melt-quenched amorphous Si<sub>0.6</sub>Al<sub>0.22</sub>Sc<sub>0.18</sub>O<sub>1.287</sub>N<sub>0.342</sub> | ML-r2SCAN (remark: a learned potential made the glass) | energy of formation (E<sub>form</sub>) -2.65 eV per atom
amorphous Al62La38 oxide | ML-r2SCAN (remark: a learned potential made the glass) | energy of formation (E<sub>form</sub>) -3.36 eV per atom
melt-quenched amorphous Si<sub>14</sub>Sb<sub>16</sub>Te<sub>52</sub>Se<sub>18</sub> | ML-r2SCAN+D3 (remark: a learned potential made the glass) | energy of formation (E<sub>form</sub>) -0.07 eV per atom
melt-quenched amorphous Ga<sub>29</sub>As<sub>16</sub>Se<sub>36</sub>S<sub>19</sub> | ML-r2SCAN+D3 (remark: a learned potential made the glass) | energy of formation (E<sub>form</sub>) -0.44 eV per atom
melt-quenched amorphous Mg<sub>0.39</sub>Si<sub>0.33</sub>Ti<sub>0.28</sub>O<sub>1.171</sub>N<sub>0.293</sub> | ML-r2SCAN (remark: a learned potential made the glass) | energy of formation (E<sub>form</sub>) -2.58 eV per atom
melt-quenched amorphous Si<sub>21</sub>Ga<sub>11</sub>Te<sub>49</sub>Se<sub>19</sub> | ML-r2SCAN+D3 (remark: a learned potential made the glass) | energy of formation (E<sub>form</sub>) -0.15 eV per atom
melt-quenched amorphous Si<sub>27</sub>S<sub>12</sub>As<sub>6</sub>Se<sub>55</sub> | ML-r2SCAN+D3 (remark: a learned potential made the glass) | energy of formation (E<sub>form</sub>) -0.36 eV per atom
melt-quenched amorphous Ge<sub>21</sub>Si<sub>8</sub>S<sub>35</sub>Se<sub>36</sub> | ML-r2SCAN+D3 (remark: a learned potential made the glass) | energy of formation (E<sub>form</sub>) -0.27 eV per atom
melt-quenched amorphous Si<sub>0.58</sub>Al<sub>0.3</sub>Ta<sub>0.12</sub>O<sub>1.637</sub>N<sub>0.182</sub> | ML-r2SCAN (remark: a learned potential made the glass) | energy of formation (E<sub>form</sub>) -2.74 eV per atom
amorphous Si45La41Al14 oxide | ML-r2SCAN (remark: a learned potential made the glass) | energy of formation (E<sub>form</sub>) -3.33 eV per atom
amorphous Si55Mg45 oxide | ML-r2SCAN (remark: a learned potential made the glass) | energy of formation (E<sub>form</sub>) -2.93 eV per atom
melt-quenched amorphous As<sub>25</sub>Ge<sub>19</sub>Si<sub>8</sub>Se<sub>48</sub> | ML-r2SCAN+D3 (remark: a learned potential made the glass) | energy of formation (E<sub>form</sub>) -0.12 eV per atom
melt-quenched amorphous 46.3SiO<sub>2</sub>–22Y<sub>2</sub>O<sub>3</sub>–22MgO–9.8TiO<sub>2</sub> (mol%) | ML-r2SCAN (remark: a learned potential made the glass) | energy of formation (E<sub>form</sub>) -3.29 eV per atom
amorphous Sr47Al28Si25 oxide | ML-r2SCAN (remark: a learned potential made the glass) | energy of formation (E<sub>form</sub>) -3.19 eV per atom
melt-quenched amorphous As<sub>29</sub>Sb<sub>34</sub>Ge<sub>10</sub>Se<sub>22</sub>Te<sub>5</sub> | ML-r2SCAN+D3 (remark: a learned potential made the glass) | energy of formation (E<sub>form</sub>) 0.00 eV per atom
amorphous Si89Ta11 oxynitride with 30% N | ML-r2SCAN (remark: a learned potential made the glass) | energy of formation (E<sub>form</sub>) -2.24 eV per atom
melt-quenched amorphous 84SiO<sub>2</sub>–8TiO<sub>2</sub>–8MgO (mol%) | ML-r2SCAN (remark: a learned potential made the glass) | energy of formation (E<sub>form</sub>) -2.92 eV per atom
melt-quenched amorphous Y–Si–O–N (31.2 at.% Y, 10.4 at.% Si, 39.7 at.% O and 18.7 at.% N) | ML-r2SCAN (remark: a learned potential made the glass) | energy of formation (E<sub>form</sub>) -2.86 eV per atom
melt-quenched amorphous 86SrO–14GeO<sub>2</sub> (mol%) | ML-r2SCAN (remark: a learned potential made the glass) | energy of formation (E<sub>form</sub>) -2.74 eV per atom
melt-quenched amorphous 72.3GeO<sub>2</sub>–21.3TiO<sub>2</sub>–6.4Ta<sub>2</sub>O<sub>5</sub> (mol%) | ML-r2SCAN (remark: a learned potential made the glass) | energy of formation (E<sub>form</sub>) -2.39 eV per atom
amorphous Te49Al47Y4 oxide | ML-r2SCAN (remark: a learned potential made the glass) | energy of formation (E<sub>form</sub>) -2.25 eV per atom
melt-quenched amorphous Si<sub>27</sub>Se<sub>73</sub> | ML-r2SCAN+D3 (remark: a learned potential made the glass) | energy of formation (E<sub>form</sub>) -0.31 eV per atom
amorphous Si67Al22Ti11 oxynitride with 30% N | ML-r2SCAN (remark: a learned potential made the glass) | energy of formation (E<sub>form</sub>) -2.33 eV per atom
melt-quenched amorphous 44Sc<sub>2</sub>O<sub>3</sub>–42Ga<sub>2</sub>O<sub>3</sub>–14Y<sub>2</sub>O<sub>3</sub> (mol%) | ML-r2SCAN (remark: a learned potential made the glass) | energy of formation (E<sub>form</sub>) -2.99 eV per atom
amorphous Si64La33Ti3 oxynitride with 40% N | ML-r2SCAN (remark: a learned potential made the glass) | energy of formation (E<sub>form</sub>) -2.43 eV per atom
melt-quenched amorphous Sb<sub>24</sub>Se<sub>23</sub>S<sub>53</sub> | ML-r2SCAN+D3 (remark: a learned potential made the glass) | energy of formation (E<sub>form</sub>) -0.05 eV per atom
amorphous Si60Y31Ti9 oxide | ML-r2SCAN (remark: a learned potential made the glass) | energy of formation (E<sub>form</sub>) -3.21 eV per atom
melt-quenched amorphous As<sub>28</sub>Sb<sub>23</sub>S<sub>31</sub>Si<sub>18</sub> | ML-r2SCAN+D3 (remark: a learned potential made the glass) | energy of formation (E<sub>form</sub>) -0.19 eV per atom
amorphous La61Al30Y9 oxide | ML-r2SCAN (remark: a learned potential made the glass) | energy of formation (E<sub>form</sub>) -3.44 eV per atom
melt-quenched amorphous Sb<sub>18</sub>Si<sub>9</sub>Ge<sub>14</sub>Te<sub>59</sub> | ML-r2SCAN+D3 (remark: a learned potential made the glass) | energy of formation (E<sub>form</sub>) 0.03 eV per atom
melt-quenched amorphous Ge<sub>21</sub>Sb<sub>16</sub>Si<sub>26</sub>Te<sub>33</sub>Se<sub>4</sub> | ML-r2SCAN+D3 (remark: a learned potential made the glass) | energy of formation (E<sub>form</sub>) 0.05 eV per atom
melt-quenched amorphous Mg<sub>0.91</sub>La<sub>0.09</sub>O<sub>0.882</sub>N<sub>0.109</sub> | ML-r2SCAN (remark: a learned potential made the glass) | energy of formation (E<sub>form</sub>) -2.51 eV per atom